Estimated by a model fitted to DFT

m-HfO2, Ta-on-Hf substitution and the Li_i defect on neighbouring sites by surrogate HSE06 (remark: shallow levels aren't counted) → ε(+2/+1) − E_V 4.24 eV